Estimated by a model fitted to DFT

Formula; Functional; Remark; W_sep [J/m²]
fcc Pt(111) deposited on rhombohedral ZnGeO3(0001); estimated r²SCAN+rVV10; this method failed a lab check: work of separation; 1.3
L12 VIr3(100) deposited on perovskite CaSnO3(001); estimated r²SCAN+rVV10; this method failed a lab check: work of separation; 3.4
IrSi(011) with a Zn(0001) overlayer; estimated r²SCAN+rVV10; this method has passed no lab check, and failed one on pairs that react; 2
rhombohedral B13C2(01-15) deposited on cubic SrZrO3(100); estimated r²SCAN+rVV10; this method failed a lab check: work of separation; 2.1
trigonal Te(10-10) deposited on trigonal MgCl2(0001); estimated r²SCAN+rVV10; -; 0.2
MoSi2(101) with a Ce(001) overlayer; estimated r²SCAN+rVV10; this method has passed no lab check, and failed one on pairs that react; 3.3
cubic Pd3Sn(100) deposited on cubic YMg(100); estimated r²SCAN+rVV10; -; 4
rutile-type SiO2(110) with a Ca(001) overlayer; estimated r²SCAN+rVV10; this method failed a lab check: a work of adhesion's change between two substrates; 1.4
Fd-3m ZrW2(100) on I-4 ZnGa2Se4(100); estimated r²SCAN+rVV10; this method failed a lab check: work of separation; 2.9
I4/mmm MoSi2(101) on I4/mcm Co2B(211); estimated r²SCAN+rVV10; -; 4.2
TiSi2(010) [Cmcm] deposited on cubic CoAl(100); estimated r²SCAN+rVV10; -; 5.6
R-3m RbHoO2(0001) on P63mc CdS(10-10); estimated r²SCAN+rVV10; -; 0.3
cubic Fe(110) deposited on β-BaCu4S3(021); estimated r²SCAN+rVV10; this method failed a lab check: work of separation; 2.2
fcc Pt(100) deposited on tetragonal TiSb2(101); estimated r²SCAN+rVV10; -; 3.9
Pm-3m YMg(100) on Pm-3n Mo3Ge(100); estimated r²SCAN+rVV10; -; 3
cubic Sr3SnO(100) deposited on tetragonal PtS(101); estimated r²SCAN+rVV10; this method failed a lab check: work of separation; 2.2
AlB2-type YSi2(10-11) deposited on tetragonal Ir3Si(110); estimated r²SCAN+rVV10; -; 5
CuZn(110) on BaO(110) (rock salt structure); estimated r²SCAN+rVV10; this method failed a lab check: a work of adhesion's change between two substrates; 1.4
tetragonal CrO2(100) deposited on orthorhombic Cu2GeTe3(010); estimated r²SCAN+rVV10; -; 0.9
tetragonal CuAl2(110) deposited on C15 NdMg2(110); estimated r²SCAN+rVV10; -; 2.3
SnO2(101) with an In(101) overlayer; estimated r²SCAN+rVV10; this method failed a lab check: a work of adhesion's change between two substrates; 1.4
bcc V(111) deposited on tetragonal CuMnAs(100); estimated r²SCAN+rVV10; -; 3.7
BeO(10−10) with a K(110) overlayer; estimated r²SCAN+rVV10; this method failed a lab check: a work of adhesion's change between two substrates; 0.4
monoclinic Pt3Si(11-1) deposited on rhombohedral MoS2(0001); estimated r²SCAN+rVV10; this method failed a lab check: work of separation; 1.1
zircon-type GdVO4(100) deposited on wurtz-stannite Cu2MgSiS4(010); estimated r²SCAN+rVV10; -; 0.7
cubic Si(110) deposited on PbFCl-type NdSF(001); estimated r²SCAN+rVV10; -; 1.1
P-3m1 BaMg2Sb2(0001) on C2/m HgCdO2(11-1); estimated r²SCAN+rVV10; -; 1.2
bcc Li(100) deposited on tetragonal WSi2(001); estimated r²SCAN+rVV10; -; 2.2
bcc Nb(110) deposited on tetragonal Sn(100); estimated r²SCAN+rVV10; -; 2.8
hexagonal Zr5Al3C(0001) deposited on hexagonal Sc5Si3(0001); estimated r²SCAN+rVV10; -; 4.4
P63/mcm Nb5N6(0001) on Pm-3m HoTl(111); estimated r²SCAN+rVV10; -; 3.1
face-centered cubic Ag(100) deposited on hexagonal MgB2(10-11); estimated r²SCAN+rVV10; -; 2